Rough figures, taken from calculations and perturbed at random

At the approximate HSE06 level, a vacant O site with N at a site normally held by O as its nearest neighbour in monoclinic HfO2 (remark: the host may rearrange around N_O–v_O(+7); N_O–v_O(+7) may not be converged; N_O–v_O(+6) may not be converged) shows a +7/+6 thermodynamic level below the CBM of 5.38 eV. According to approximate HSE06, Ga on Zr's site in monoclinic ZrO2 (P21/c) has a 0/-1 ionization level above the VBM of 0.52 eV.